| compound | symmetry | functional | result |
|---|---|---|---|
| In7GaP8 | F-43m, cubic | ML-r²SCAN+rVV10 | mean linear thermal expansion at 300 K 4.7 ppm/K |
| C20H24 | R-3 | ML-r²SCAN | mean linear thermal expansion at 300 K 28.0 ppm/K |
| CdGa2N4 | Cmcm, orthorhombic | ML-r²SCAN, quasi-harmonic to first order | mean linear thermal expansion at 300 K by r2SCAN 8.9 10⁻⁶/K |
| RhAlO3 | P63/m | ML-r²SCAN, quasi-harmonic to first order | mean linear thermal expansion at 300 K by r2SCAN 3.6 10⁻⁶/K |
| Ag2GeSbS4 | Pmn2_1, orthorhombic | ML-r²SCAN | mean linear thermal expansion at 300 K 14.5 ppm/K |
| CaIn27Ni11 | C2/c, monoclinic | ML-r²SCAN, quasi-harmonic to first order | mean linear thermal expansion at 300 K by r2SCAN 15.8 10⁻⁶/K |
| AcSiSb | Cmcm, orthorhombic | ML-r²SCAN+rVV10, quasi-harmonic to first order | mean linear thermal expansion at 300 K by r2SCAN 11.6 10⁻⁶/K |
| YGe3 | Cmcm, orthorhombic | ML-r²SCAN | mean linear thermal expansion at 300 K 15.0 ppm/K |
| Y4AlGa12 | Im-3m, cubic | ML-r²SCAN, quasi-harmonic to first order | mean linear thermal expansion at 300 K by r2SCAN 16.9 10⁻⁶/K |
| ZnSiCO | R3m, rhombohedral | ML-r²SCAN+U | mean linear thermal expansion at 300 K 4.1 ppm/K |
| Y5Si3 | I4/mcm, tetragonal | ML-r²SCAN | mean linear thermal expansion at 300 K 10.6 ppm/K |
| Ho2Fe2C3 | C2/m, monoclinic | ML-r²SCAN, quasi-harmonic to first order | mean linear thermal expansion at 300 K by r2SCAN 7.0 10⁻⁶/K |
| MgTi16Zn7Si24 | Pmmn, orthorhombic | ML-r²SCAN | mean linear thermal expansion at 300 K 10.1 ppm/K |
| Th2COTe | P3m1 | ML-r²SCAN | mean linear thermal expansion at 300 K 8.3 ppm/K |
| Sr8PdGe2 | C2/m | ML-r²SCAN, quasi-harmonic to first order | mean linear thermal expansion at 300 K by r2SCAN 17.9 10⁻⁶/K |
| Ca3Mg6Te3Se5S7 | Cmce, orthorhombic | ML-r²SCAN, quasi-harmonic to first order | mean linear thermal expansion at 300 K by r2SCAN 13.6 10⁻⁶/K |
| SrMgSi2 | Pnma, orthorhombic | ML-r²SCAN, quasi-harmonic to first order | mean linear thermal expansion at 300 K by r2SCAN 14.2 10⁻⁶/K |
| InNb3O6 | P6322 | ML-r²SCAN, quasi-harmonic to first order | mean linear thermal expansion at 300 K by r2SCAN 8.3 10⁻⁶/K |
| HfZn2 | P6222 | ML-r²SCAN, quasi-harmonic to first order | mean linear thermal expansion at 300 K by r2SCAN 12.2 10⁻⁶/K |
| ScCo2B2 | I4/mmm | ML-r²SCAN, quasi-harmonic to first order | mean linear thermal expansion at 300 K by r2SCAN 7.6 10⁻⁶/K |
| Y3Al8Cu3Si2Mo2 | P-6m2, hexagonal | ML-r²SCAN, quasi-harmonic to first order | mean linear thermal expansion at 300 K by r2SCAN 10.3 10⁻⁶/K |
| ReCoO2 | I-4m2, tetragonal | ML-r²SCAN, quasi-harmonic to first order | mean linear thermal expansion at 300 K by r2SCAN 3.0 10⁻⁶/K |
| Na4Ga14HgGe7Te9 | I-42d, tetragonal | ML-r²SCAN+rVV10, quasi-harmonic to first order | mean linear thermal expansion at 300 K by r2SCAN 9.9 10⁻⁶/K |
| ZrSn | Cmcm, orthorhombic | ML-r²SCAN, quasi-harmonic to first order | mean linear thermal expansion at 300 K by r2SCAN 10.1 10⁻⁶/K |